{"compound": "NiSeSO6", "space_group": "#1", "system": "at 300 K", "method": "ML-r²SCAN+U", "median free path (heat carriers) [nm]": 14.0}
{"compound": "Sr3Zr4Sc2Zn4Co", "space_group": "#156", "method": "ML-DFT-r2SCAN", "colour CIELAB (L*)": 77.5}
{"compound": "Y(CN2)Cl", "space_group": "#63", "method": "ML-DFT-r2SCAN", "elastic constant (C11) [GPa]": 154}
{"compound": "Ca3Y2Zn3AsSe2O7", "space_group": "#6", "method": "ML-DFT-r2SCAN", "cohesive energy [eV/atom]": 4.99}
{"compound": "CrNi2B3", "space_group": "#62", "method": "ML-DFT-r2SCAN", "universal anisotropy index": 0.179}
{"compound": "nickel monoaluminide (110) in contact with C40-type tantalum disilicide (11−21)", "method": "ML-r²SCAN+rVV10", "remark": "this method failed a lab check", "work of adhesion (at most twice the metal's surface energy) [J/m²]": 3.21}
{"compound": "BaCdAsI", "space_group": "#160", "method": "ML-r²SCAN+rVV10", "volume [Å³/atom]": 35.7}
{"compound": "Cu2MgGeSe2S2", "space_group": "#31", "method": "ML-DFT-r2SCAN", "largest shear thickness coupling k2 [%]": 0.7}
{"compound": "Sc2RhPt11Sn2Si2", "space_group": "#8", "method": "ML-DFT-r2SCAN", "states at Fermi level [per eV per atom]": 0.319}
{"compound": "Ra2CoRhN2", "space_group": "#47", "method": "ML-DFT-r2SCAN", "log moment slope with log volume": 0.84}
{"compound": "Sr2Pd4GeSb3", "space_group": "#115", "method": "ML-DFT-r2SCAN", "cohesive energy [eV/atom]": 3.96}
{"compound": "Fe2Ga5", "space_group": "#127", "method": "ML-DFT-r2SCAN", "zero point energy [meV/atom]": 30.7}
{"compound": "ScSeI", "space_group": "Pmmn", "method": "ML-r²SCAN shifted to the HSE06 gap + spin-orbit coupling", "refractive index at 589 nm": 2.82}
{"compound": "Sm2Ni3Zn5", "space_group": "#72", "method": "ML-r²SCAN+rVV10", "states at Fermi level [per eV per atom]": 0.503}
{"compound": "interface between WNi4 and 4H-SiC(000-1)", "method": "ML-r²SCAN with HSE06 band edges", "remark": "this method failed a lab check", "hole barrier [eV]": 1.81}
{"compound": "Cu4FeSi", "space_group": "#88", "method": "ML-DFT-r2SCAN", "universal anisotropy index": 1.89}